Within ML-r²SCAN, Pd3Ga4P2 [Cmm2] is found to have a predicted band gap of 0.00 eV.

Within ML-r²SCAN, Zr$_8$AuAl$_2$Pb$_4$N$_4$ [#6] is found to have an energy of formation of -0.99 eV/atom.

Within ML-r²SCAN, PdSn4 on 4H-SiC(0001) is found to have an interface energy of 1.56 J/m².

ML MoTe$_{2}$ contacted by PtTe was studied in ML-r²SCAN+rVV10 with HSE06 band edges (remark: this method failed a lab check), where its electron barrier equals 0.96 eV.

Within ML-r²SCAN, AlBeGaO$_{6}$Ti [Cm] is found to have a predicted band gap of 3.20 eV.

A neutral Al vacancy (VAl) in Al$_{4}$PtSi$_{2}$Tb$_{2}$ [I4/mmm] (Al-rich chemical potentials) was studied in ML-r²SCAN, where its defect formation energy equals 1.43 eV.

Within ML-r²SCAN, Al$_{2}$HfN$_{3}$ [P-3m1] is found to have an energy of formation of -1.42 eV/atom.

Within ML-HSE06, amorphous Al56Si27Y17 oxide (remark: a learned potential made the glass) is found to have a predicted gap with tail states of 5.53 eV.

H at an interstitial site (H$_{\mathrm{i}}$) in CaMg$_{3}$N$_{4}$Si [I4$_{1}$/a] (optimal growth conditions for forming the defect) was studied in ML-r²SCAN with HSE06 band edges (remark: further charges may be stable), where its formation energy with Fermi level in mid gap equals 0.94 eV.

Within ML-HSE06 with spin–orbit coupling, a Cd$_{0.125}$Zn$_{0.875}$Se/Mg$_{0.75}$Zn$_{0.25}$Se heterostructure grown on InP(110) (remark: this method failed a lab check) is found to have a hole barrier from the first layer into the second of 0.70 eV.

Within ML-HSE06, Mg on the B site (MgB) in B$_{2}$CaO$_{6}$Si [R-3] (remark: further charges may be stable) is found to have a transition level above valence band (0/-1) of 1.48 eV.

Within ML-r²SCAN, Pd$_3$Sm$_2$Sc [Pnnm, No. 58] is found to have a phonon-limited resistivity at 300 K of 30.0 μΩ cm.